Approximate values: calculated results with some random noise added.

The table lists the approximate r²SCAN+rVV10 with HSE06 band edges valence-band offset (PbS minus MnF2) for Fm-3m PbS(110) on P42/mnm MnF2(100) as 2.00 eV.
The approximate r²SCAN+rVV10 with HSE06 band edges valence-band offset (ZnSnAs2 minus BeSe) for the ZnSnAs2(100)/BeSe(100) heterojunction is about 1.55 eV.
If you need the valence-band offset (Dy2O3 minus LaAlO3) for the Dy2O3(110)/cubic LaAlO3(110) heterojunction (remark: 4f levels left out), approximate r²SCAN+rVV10 with HSE06 band edges gives about 0.24 eV.
Estimated valence-band offset (Sb2Te3 minus K3AuO) for the Sb2Te3(0001)/K3AuO(110) heterojunction (approximate r²SCAN+rVV10 with HSE06 band edges): about -0.1 eV.
Note on the cubic CdSe(110)/CdSiAs2(101) heterojunction: valence-band offset (CdSe minus CdSiAs2) with approximate r²SCAN+rVV10 with HSE06 band edges is -0.37 eV.
The valence-band offset (CaHCl minus InSbS3) obtained with approximate r²SCAN+rVV10 with HSE06 band edges for the CaHCl(001)/InSbS3(001) heterojunction is about -1.21 eV.
With approximate r²SCAN+rVV10 with HSE06 band edges, the valence-band offset (AlAs minus TiNiSn) for the AlAs(110)/TiNiSn(110) heterojunction is -0.73 eV.
For the valence-band offset (SrCuAs minus GeO2) of the SrCuAs(10-10)/tetragonal GeO2(100) heterojunction, approximate r²SCAN+rVV10 with HSE06 band edges yields about 4.06 eV.
This section concerns the InSb(100)/LiF(100) heterojunction, whose valence-band offset (InSb minus LiF) in approximate r²SCAN+rVV10 with HSE06 band edges is about 5.46 eV.
Within the approximate r²SCAN+rVV10 with HSE06 band edges approximation, the valence-band offset (TiO2 minus Cs2HgO2) for I41/amd TiO2(112) on I4/mmm Cs2HgO2(110) takes the value about -2.4 eV.
Checked the approximate r²SCAN+rVV10 with HSE06 band edges valence-band offset (Cu2HgSiTe4 minus Mg2NF) for I-42m Cu2HgSiTe4(001) on I41/amd Mg2NF(001) and got about 1.2 eV.
The valence-band offset (OsAl2 minus MgSiAs2) that approximate r²SCAN+rVV10 with HSE06 band edges assigns to I4/mmm OsAl2(001) on I-42d MgSiAs2(110) is 1.06 eV.
